Predictions of a model fitted to DFT:

We ran ML-RPBE on the (113) surface of CaP7Pd16 (P4/mmm) and found that its RPBE-calculated adsorption energy E_ads for CH₃ is 0.72 eV. We ran ML-HSE06 on a learned potential's paths on F migration by the interstitial mechanism in Ca5(LaO3)3F (Cm) (charge: -1, path: the easiest) and found that its migration energy barrier is 0.60 eV. We ran ML-r2SCAN+rVV10 on Ba₂LaS₃ (I4̄3m, #217) and found that its plasma frequency is 2.91 eV. When the (100) surface of rock salt barium polonide is calculated with ML-r2SCAN+rVV10, the ionization potential is 4.40 eV. When Ag₂P₂O₆ (P2₁/c, #14) is calculated with ML-r2SCAN+D4, the shear modulus is 14.9 GPa. When Mg dissolved in Ir at 600 K is calculated with ML-r2SCAN meta-GGA, the intergranular segregation free energy is -0.41 eV. When a Co dopant on a Mg site (Co_Mg) in ordered Mg₀.₄Cd₀.₆Se (I4̄m2, #119) is calculated with an ML model of the study of a defect (r2SCAN+rVV10, against HSE06's band edges, with one trapped carrier's self-interaction removed) (remark: further charges may be stable), the ΔE_f of the defect at midgap under optimal growth conditions for its formation is 0.19 eV. We ran ML-r2SCAN meta-GGA on the (0001) surface of RuMn₂ (P3̄m1, #164) and found that its electron work function is 4.18 eV.